Throughout this document, values are a machine-learned model's estimates of what the named functional would produce, not calculations or measurements. Some random noise has been added.

For a system consisting of the Co_i defect at the interface of Si(110) with an overlayer of LaGa2 (remark: an idealized interface), the estimated r²SCAN interfacial segregation energy (energy at the preferred interface site, taking the semiconductor interior as zero) is -2.1 eV.
For the segregation energy (final minus initial energy as the dopant leaves the semiconductor interior for the best interface site) of As at a site normally held by Ge at the interface that Ge(001) forms with CuZn (relaxed from COD 9008814) (remark: an idealized interface), estimated r²SCAN yields about -1.2 eV.
The predicted segregation energy (dopant energy at the best interface site minus that inside the semiconductor) for the ScGe/Si(110) interface with Be on a host lattice site (remark: an idealized interface), using estimated r²SCAN, is about -2.38 eV.
The interface segregation energy (referenced to the dopant inside the semiconductor, negative if the best interface site attracts it) for the ScRu/Ge(001) interface with Ga on the Ge sublattice (remark: an idealized interface), according to estimated r²SCAN, is -0.9 eV.
For a system consisting of an interface between WGe2 (MoSi2 type) and Ge(111) containing an interstitial F atom (remark: an idealized interface), the estimated r²SCAN segregation energy is -0.3 eV.
In the case of the GdSi2 (ThSi2 type)/Si(001) interface with an extra Ta atom between lattice sites (remark: an idealized interface), the segregation energy per atom (most stable interface position minus a position inside the semiconductor) from estimated r²SCAN is -2.91 eV.
